Estimates from a network trained on simulations for real and hypothetical materials

Formula & Symmetry & Method & Hydrostatic bulk modulus [GPa] \\
\hline
GePd$_{2}$Sn$_{4}$ & Cmmm & ML-DFT (r2SCAN) & 79 \\
Y$_{2}$NP & R$\bar{3}$m & ML-r²SCAN+rVV10 & 118 \\